To the reader: each result here is what a machine-learned model estimates the named functional would give, not a calculation or measurement. Some random noise has been added.

The table lists the estimated hybrid DFT (HSE06) binding energy (positive if they attract) (between neutral defects) for the complex formed by a Zn vacancy and interstitial Ag in cubic zinc selenide as 4.1 eV.
Density functional theory with estimated hybrid DFT (HSE06) puts the pair binding energy for neutral defects (> 0 is attractive) for a Ge–Ta defect pair (Ge_{Zn}–Ta_{i}) in cubic ZnS at 2.5 eV.
For the (Sb_S–Sn_Zn) defect complex in zinc blende ZnS (F-43m), the binding energy (positive if they attract) (between neutral defects) expected from estimated hybrid DFT (HSE06) is 3.5 eV.
For the N-Zr pair (N_i–Zr_Zn) in zinc telluride (ZnTe), the binding energy (positive if they attract) (between neutral defects) at the estimated hybrid DFT (HSE06) level of theory is 4.01 eV.
As for the Cd–Y complex (Cd_Si–Y_Zr) in zircon-type ZrSiO4, the complex binding energy for neutral pair from neutral constituents (energy cost of separating the pair) with estimated hybrid DFT (HSE06) comes out at about -0.06 eV.
